## In<sub>0.4375</sub>Al<sub>0.375</sub>Ga<sub>0.1875</sub>As/AlAs heterostructure on a (110) MgSe substrate
ML-HSE06 with spin–orbit coupling results
estimated energy gap of In<sub>0.4375</sub>Al<sub>0.375</sub>Ga<sub>0.1875</sub>As: 1.11 eV

## GaSb/InAlSb (25% In) heterostructure on a (001) In<sub>0.0625</sub>Ga<sub>0.9375</sub>Sb substrate
ML-HSE06 with spin–orbit coupling results
estimated energy gap of GaSb: 0.538 eV

## ZnSe0.875Te0.125/In0.6875Al0.3125As on GaAs(110)
ML-HSE06 with spin–orbit coupling results
estimated energy gap of ZnSe<sub>0.875</sub>Te<sub>0.125</sub>: 2.11 eV

## InGaAs (18.75% In)/SiGe (96.875% Ge) heterostructure on a (110) GaAs substrate
ML-HSE06 with spin–orbit coupling results
estimated energy gap of In<sub>0.1875</sub>Ga<sub>0.8125</sub>As: 1.05 eV

## AlAsP (6.25% P)/In<sub>0.625</sub>Al<sub>0.375</sub>As<sub>0.5</sub>Sb<sub>0.5</sub> heterostructure on a (001) GaSb substrate
ML-HSE06 with spin–orbit coupling results
estimated energy gap of AlAs<sub>0.9375</sub>P<sub>0.0625</sub>: 1.03 eV

## AlGaN (68.75% Al)/In<sub>0.125</sub>Al<sub>0.5625</sub>Ga<sub>0.3125</sub>N heterostructure on a (0001) Al<sub>0.4375</sub>Ga<sub>0.5625</sub>N substrate
ML-HSE06 with spin–orbit coupling results
estimated energy gap of Al<sub>0.6875</sub>Ga<sub>0.3125</sub>N: 4.65 eV

## In0.8125Ga0.1875P/Al0.0625Ga0.9375Sb on GaSb(110)
ML-HSE06 with spin–orbit coupling results
estimated energy gap of In<sub>0.8125</sub>Ga<sub>0.1875</sub>P: 0.60 eV

## In0.5Ga0.5As0.9375P0.0625/InP on InAs(001)
ML-HSE06 with spin–orbit coupling results
estimated energy gap of In<sub>0.5</sub>Ga<sub>0.5</sub>As<sub>0.9375</sub>P<sub>0.0625</sub>: 0.328 eV